Estimates, from a fitted model

For each compound: ML-estimated static dielectric constant; ML-estimated band gap [eV]; ML-estimated thermal conductivity [W/(m K)]
PbWMnO₆ is 36.1 2.10 1.9
V₂HfSrO₈ is 12.3 2.99 3.1
Ta₃Ba₃YO₁₂ (R3̄m) is 29.4 4.30 1.3
NaGeBO₄ (I4̄) is 6.3 5.59 7.2
CsAlSe2O6 is 7.3 5.38 1.7
Mg₂C is 15.3 1.62 20
Ca₃.₇₅Pb₀.₂₅PrB₃O₁₀ is 12.4 5.13 1.9
CaGe2(NdO4)2 is 13.9 5.07 2.1
Eu0.99Sm0.01TiTaO6 is 35.6 3.52 3.1
SrIr(VO4)2 is 10.4 1.24 2.3
Ti₃Lu₂P₂O₁₄ is 14.8 3.72 3.1
MgHoO₃ is 16.2 5.63 5.1
Fe₄ZnGe₂O₁₀ is 13.8 2.30 4.7
GaLa₂SbO₇ is 19.1 4.41 2.4
AgTa0.3Nb0.7O3 (Pbcm) is 305 2.80 1.3
YSeO3 is 10.5 4.55 3.0